Q: What does ML-DFT-r2SCAN give for Bi2Hf2SnGeSiO13 (P3)?
A: The clamped-ion dielectric permittivity ε(∞) is 4.58.

Q: What does ML-DFT-r2SCAN give for MgF2·2H2O (C2/m)?
A: The ion-clamped dielectric constant (r²SCAN) is 2.02.

Task: estimate the ML-r²SCAN+U+rVV10 and HSE06 result for UFrF6 (R-3, rhombohedral).
Answer: clamped-ion dielectric permittivity ε(∞) 2.23

Task: estimate the ML-DFT-r2SCAN result for FeK4Te3 (Cc, monoclinic).
Answer: ion-clamped dielectric constant (r²SCAN) 4.28

Task: estimate the ML-DFT-HSE06 result for CaY2O7B2 (R32, rhombohedral).
Answer: clamped-ion dielectric permittivity ε(∞) 2.90

Q: What does ML-DFT-r2SCAN give for Bi2O6W (Ccce, orthorhombic)?
A: The clamped-ion dielectric permittivity ε(∞) is 6.14.

Q: What does ML-r²SCAN and r²SCAN+rVV10 give for Bi2GeTe4 (R-3m, rhombohedral)?
A: The clamped-ion dielectric permittivity ε(∞) is 29.6.

Task: estimate the ML-DFT-r2SCAN result for Mo3Ag2Zn2La6O22 (C2/m, monoclinic).
Answer: clamped-ion dielectric permittivity ε(∞) 6.28

Q: What does ML-DFT-HSE06 give for ZnCa3O4 (P4/mmm, tetragonal)?
A: The clamped-ion dielectric permittivity ε(∞) is 3.67.

Task: estimate the ML-r²SCAN and r²SCAN+rVV10 result for Ba2GeSe4 (P21/m).
Answer: clamped-ion dielectric permittivity ε(∞) 5.51

Q: What does ML-DFT-r2SCAN give for PaCu2RbS4 (Cmcm, orthorhombic)?
A: The ion-clamped dielectric constant (r²SCAN) is 6.79.

Task: estimate the ML-DFT-r2SCAN result for NbInF8 (P-1, triclinic).
Answer: ion-clamped dielectric constant (r²SCAN) 2.33

Q: What does ML-DFT-r2SCAN give for YSbO4 (P2_1/c, monoclinic)?
A: The clamped-ion dielectric permittivity ε(∞) is 3.95.

Task: estimate the ML-DFT-HSE06 result for Mg2B2S5 (P-1, triclinic).
Answer: clamped-ion dielectric permittivity ε(∞) 4.34

Q: What does ML-DFT-HSE06 give for Lu2SrO4 (Fd-3m, cubic)?
A: The clamped-ion dielectric permittivity ε(∞) is 3.41.

Task: estimate the ML-DFT-HSE06 result for ScSbS3 (P2_1/m, monoclinic).
Answer: clamped-ion dielectric permittivity ε(∞) 7.76

Task: estimate the ML-DFT-HSE06 result for Ni2Ti9Mg4O24 (C2/c, monoclinic).
Answer: clamped-ion dielectric permittivity ε(∞) 4.49

Task: estimate the ML-DFT-r2SCAN result for ThGe2Se6 (P2_1/c, monoclinic).
Answer: clamped-ion dielectric permittivity ε(∞) 7.31

Q: What does ML-DFT-r2SCAN give for Ga4CaSr3B4O16 (P-1, triclinic)?
A: The clamped-ion dielectric permittivity ε(∞) is 2.93.

Task: estimate the ML-HSEsol result for Sc3GaS6 (Cmc21).
Answer: clamped-ion dielectric permittivity ε(∞) 6.84

Q: What does ML-DFT-r2SCAN give for GaSeS (P2_1/c, monoclinic)?
A: The clamped-ion dielectric permittivity ε(∞) is 6.27.

Q: What does ML-DFT-HSE06 give for TiSrO3 (Pnma, orthorhombic)?
A: The clamped-ion dielectric permittivity ε(∞) is 5.05.

Q: What does ML-DFT-HSE06 give for CoZnF5 (P2_1/c, monoclinic)?
A: The clamped-ion dielectric permittivity ε(∞) is 2.57.

Task: estimate the ML-DFT-HSE06 result for PdZrCl6 (R-3).
Answer: clamped-ion dielectric permittivity ε(∞) 3.88